ML-r2SCAN+rVV10 predicts that Au3Sn2Si3P6 in I-43m (temperature: 300) has a mean lattice thermal conductivity with one isotope of each element at 300 K by the Boltzmann equation in r2SCAN of 0.7 W/(m K).

ML-r2SCAN+rVV10 gives non-crystalline Se71S29 (remark: a learned potential made the glass) a Young's modulus of 11 GPa.

ML-HSE06 + spin-orbit coupling predicts that the GaAsSb (Sb fraction 0.625)/In0.1875Al0.8125As0.375Sb0.625 heterojunction, strained to In0.375Al0.625As (001) (remark: this method failed a lab check) has a hole barrier from the first layer into the second of 0.3 eV.

ML-r2SCAN+rVV10 gives Cd3CrO6 in P-1 a mean electron mass of 5 m_e.

ML-r2SCAN predicts that Ti as a dilute alloying solute in elemental rhodium (Rh) in I41/amd has a heat of solution from its element of -2.7 eV.

ML-r2SCAN predicts that the (11-20) surface of Hf3Rh8Ti in R3m has a surface energy of 2.3 J/m2.

ML-PBE0 gives CsLuMgF6 in Pnma a static permittivity of 8.

ML-r2SCAN predicts that Zr6IrPt3Rh2 in Amm2 has a phonon-limited resistivity at 300 K of 42 μΩ cm.